These calculated values have been blurred a little, so none is exact

Task: estimate the approximate HSE06 result for a nearest-neighbor pair of N replacing an O atom and Al substituting for Hf in monoclinic HfO2 in P21/c.
Answer: +2/-2 charge-state transition energy above the VBM 2.1 eV